Estimates, from a fitted model

For each compound: ML-estimated enthalpy of formation [eV/atom]; ML-estimated thermal conductivity [W/m·K]
GeTe3O8 [Ia-3] = -1.32, 2.1
lithium europium hydride (Li2EuH4) = -0.55, 4.0
Gd0.9Bi1.1Ru2O6.94 = -1.80, 2.2
potassium indium oxide (KInO2) = -1.87, 5.9
strontium zirconium selenide (SrZrSe3) = -1.84, 0.9
PrAs5O14 = -1.78, 2.8
ruthenium nickel zirconium oxide (Ru2.85Ni0.15ZrO8) = -1.73, 7.5
Cs3Ag(MoO4)2 = -1.96, 0.8